Output of a DFT surrogate for known or invented materials (not simulated directly):

V(110) deposited on Al-terminated Nb$_2$AlC(0001) (211 MAX type) was studied in ML-r2SCAN+rVV10 (remark: this method failed a lab check), where its ideal work of separation equals 4.29 J/m². Pt(001) on Li2CO3(001) (zabuyelite structure) was studied in ML-r2SCAN+rVV10 (remark: this method failed a lab check), where its ideal work of separation equals 0.51 J/m². Os(0001) deposited on LiYF$_4$(112) (scheelite type) was studied in ML-r2SCAN+rVV10 (remark: this method failed a lab check), where its ideal work of separation equals 0.59 J/m². K(110) deposited on WC-terminated W$_2$C(110) (ζ-Fe2N type) was studied in ML-r2SCAN+rVV10 (remark: this method failed a lab check), where its ideal work of separation equals 1.30 J/m². Within ML-r2SCAN+rVV10, Co(0001) deposited on B-terminated TiB$_2$(0001) (aluminium diboride type) (remark: this method failed a lab check) is found to have an ideal work of separation of 5.01 J/m². Within ML-r2SCAN+rVV10, Bi(0001) deposited on TiB(101) (FeB type) (remark: this method failed a lab check) is found to have an ideal work of separation of 1.42 J/m². K(110) deposited on MgF$_2$(110) (rutile type) was studied in ML-r2SCAN+rVV10 (remark: this method failed a lab check), where its ideal work of separation equals 0.44 J/m². Be(0001) on Ta-ended TaN(10−11) (tungsten carbide structure) was studied in ML-r2SCAN+rVV10 (remark: this method failed a lab check), where its ideal work of separation equals 3.71 J/m². Within ML-r2SCAN+rVV10, Cu(001) deposited on ZrO$_2$(101) (tetragonal zirconia structure) (remark: this method failed a lab check) is found to have an ideal work of separation of 1.05 J/m². Within ML-r2SCAN+rVV10, Ag(111) deposited on LaPO$_4$(010) (monazite type) (remark: this method failed a lab check) is found to have an ideal work of separation of 0.49 J/m². Within ML-r2SCAN+rVV10, AgMg(110) deposited on MoC(10$\bar{1}$0) (tungsten carbide type) (remark: this method failed a lab check) is found to have an ideal work of separation of 2.68 J/m². Within ML-r2SCAN+rVV10, W(110) deposited on SnO$_2$(100) (rutile type) (remark: this method failed a lab check) is found to have an ideal work of separation of 3.65 J/m². Within ML-r2SCAN+rVV10, Cr(110) deposited on Pd$_2$Si(0001) (Fe2P type) (remark: this method failed a lab check) is found to have an ideal work of separation of 3.40 J/m². Within ML-r2SCAN+rVV10, K(110) deposited on YF$_3$(010) (β-YF3 type) (remark: this method failed a lab check) is found to have an ideal work of separation of 0.24 J/m². Within ML-r2SCAN+rVV10, RuAl(110) deposited on Ta$_2$O$_5$(110) (B-type pentoxide type) (remark: this method failed a lab check) is found to have an ideal work of separation of 1.33 J/m². Pd(111) deposited on SrO(001) (rock salt type) was studied in ML-r2SCAN+rVV10 (remark: this method failed a lab check), where its ideal work of separation equals 1.14 J/m².